According to ML-r2SCAN with HSE06's shift, SiO2–P2O5–Al2O3 glass (71.8 mol% SiO2, 15.4 mol% P2O5, 12.8 mol% Al2O3) (remark: a learned potential made the glass; this method failed a lab check) has a predicted Tauc bandgap Eg of 7.37 eV.
At the ML-r2SCAN with HSE06's shift level, amorphous Fe79Hf21 oxide (remark: a learned potential made the glass; this method failed a lab check) shows a predicted Tauc bandgap Eg of 3.96 eV.
According to ML-r2SCAN with HSE06's shift, amorphous As16Te60S24 (remark: a learned potential made the glass; this method failed a lab check) has a predicted Tauc bandgap Eg of 0.67 eV.
At the ML-r2SCAN with HSE06's shift level, amorphous Sb73Si19In8 oxide (remark: a learned potential made the glass; this method failed a lab check) shows a predicted Tauc bandgap Eg of 3.18 eV.
According to ML-r2SCAN with HSE06's shift, Si0.68Al0.32O0.88N0.64 glass (remark: a learned potential made the glass; this method failed a lab check) has a predicted Tauc bandgap Eg of 5.31 eV.
At the ML-r2SCAN with HSE06's shift level, Te60S35Ga5 glass (remark: a learned potential made the glass; this method failed a lab check) shows a predicted Tauc bandgap Eg of 0.60 eV.
According to ML-r2SCAN with HSE06's shift, GaO1.35N0.1 glass (remark: a learned potential made the glass; this method failed a lab check) has a predicted Tauc bandgap Eg of 3.20 eV.
According to ML-r2SCAN with HSE06's shift, SiO2–Al2O3–In2O3–Ga2O3 glass (71.8 mol% SiO2, 12.8 mol% Al2O3, 11.5 mol% In2O3, 3.8 mol% Ga2O3) (remark: a learned potential made the glass; this method failed a lab check) has a predicted Tauc bandgap Eg of 4.55 eV.